Estimates for ideal, clean interfaces

At the surrogate r2SCAN+rVV10 level, yttrium phosphate (110) with a molybdenum monocarbide (11-20) overlayer (remark: this method failed a lab check: work of separation) shows a work of separation (WoS) of 1.78 J/m2. According to surrogate r2SCAN+rVV10, potassium telluride (110) with a trinickel diselenide (01-12) overlayer (remark: this method failed a lab check: work of separation) has a work of separation (WoS) of 0.47 J/m2. At the surrogate r2SCAN+rVV10 level, an Al$_3$Sc(111) coating on osmium diboride (210) (remark: this method has passed no lab check, and failed one on pairs that react) shows an interfacial cleavage energy of 2.97 J/m2. At the surrogate r2SCAN+rVV10 level, Fm-3m LaH2(111) on Fm-3m Co2MnGe(111) shows a work of separation (WoS) of 3.3 J/m2. According to surrogate r2SCAN+rVV10, Fm-3m Au(111) on Cmcm NbB(010) has a work of separation (WoS) of 3.62 J/m2. At the surrogate r2SCAN+rVV10 level, yttrium monoselenide (100) with a nickel subsulfide (10-11) overlayer shows a work of separation (WoS) of 1.81 J/m2. According to surrogate r2SCAN+rVV10, Im-3m Li(110) on Fm-3m SrS(100) (remark: this method failed a lab check: work of separation) has a work of separation (WoS) of 0.49 J/m2. At the surrogate r2SCAN+rVV10 level, copper indium diselenide (110) with a bismuth indate (100) overlayer shows a work of separation (WoS) of 0.98 J/m2. At the surrogate r2SCAN+rVV10 level, I4/m Nb5Se4(110) on P6/mmm SrPd5(10-10) shows a work of separation (WoS) of 2.24 J/m2. At the surrogate r2SCAN+rVV10 level, lanthanum borate (100) with a niobium-tin(100) overlayer (remark: this method failed a lab check: work of separation) shows a work of separation (WoS) of 1.5 J/m2. According to surrogate r2SCAN+rVV10, Sr$_3$P$_2$O$_8$(0001) with a BaPdS$_2$(110) overlayer has a work of separation (WoS) of 0.47 J/m2. According to surrogate r2SCAN+rVV10, thallium bromide (110) with a SRO(010) overlayer (remark: this method failed a lab check: work of separation) has a work of separation (WoS) of 0.71 J/m2.